ML-r2SCAN+U gives Mn3Sb4O6F6 (R3) a first-moment Debye temperature of 516 K.

ML-r2SCAN+rVV10 gives TiNi3P3 (Pbca) an energy of the lowest non-ferromagnetic order relative to the ferromagnetic state of -1 meV per magnetic atom.

ML-r2SCAN+rVV10 predicts that MgSc<sub>2</sub>S<sub>4</sub> (R-3m) has a largest gap in the phonon spectrum of 0 cm-1.

ML-r2SCAN with HSE06 band edges predicts that Li at the Mg position (Li<sub>Mg</sub>) in Mg<sub>2</sub>NbN<sub>3</sub> (C2/c) (remark: further charges may be stable) has an acceptor level (0/−) below E<sub>c</sub> of 2.4 eV.